| Crystal | Symmetry | Case | Theory | Remark | Result |
|---|---|---|---|---|---|
| Am2NiGe4O12 | P-1 | - | ML-r2SCAN and HSE06 | - | static dielectric constant ε0 10 |
| R-3m LiCoO2(0001) on R-3m RbErS2(10-14), fit 2 | - | - | ML-r2SCAN+rVV10 with HSE06 band edges | 4f levels left out | valence band step from the substrate to the film -0.4 eV |
| TiSnO₄(100) surface | Pc | from the bulk band edges | ML-r2SCAN | - | E_vac − E_VBM 8.2 eV |
| hexagonal WS₂ (0001)/tetragonal SnO₂ (110), coincidence cell 2 | - | - | ML-r2SCAN+rVV10 with HSE06 band edges | - | valence band step from the substrate to the film 3.1 eV |
| Dy₃InSe₆ | Pnnm | - | ML-r2SCAN | - | incompressibility 72 GPa |
| InP/Al0.5625Ga0.4375As0.0625Sb0.9375 on Al0.9375Ga0.0625Sb(001) | - | - | ML-HSE06 + SOC | this method failed a lab check | valence band step from the second layer to the first layer -0.5 eV |
| Pr₃TaO₄I₆ | P6₃/m | - | ML-r2SCAN | - | hole eff. mass 1.2 m_e |
| Ti₂Sn₈P₇O₃₃ | P1 | - | ML-r2SCAN+U, with HSE06's ε∞ | - | static dielectric constant ε0 14 |
| V₄As₃Te(21-30) surface | P6₃/mmc | - | ML-r2SCAN | - | surface energy 1.2 J/m² |
| Bi2C2O7 | C2/c | - | ML-PBE0 | - | predicted Eg 5.2 eV |
| junction between Ga₀.₄₃₇₅Al₀.₅₆₂₅Sb and In₀.₃₁₂₅Al₀.₆₈₇₅As₀.₂₅Sb₀.₇₅ grown on GaSb(110) | - | - | ML-HSE06 + SOC | this method failed a lab check | conduction band step from the first layer to the second layer 0.0 eV |
| GeS2 | I-42d | P on S's site | ML-r2SCAN with HSE06 band edges | further charges may be stable | (0/-) thermodynamic transition level above the valence band edge 1.9 eV |